Surrogate-model predictions

| formula | space group | case | theory | remark | result |
|---|---|---|---|---|---|
| ZnTe | F-43m | Si on Zn's site next to interstitial C | estimated HSE06 | shallow levels aren't counted | location of ε(+2/0) above the valence band edge 0.65 eV |
| HfZrO4 | Pc | Ca at a site normally held by Zr and the C-on-O substitution side by side, an ordered alloy | ML-estimated HSE06 | - | binding energy of the 0 complex 1.18 eV |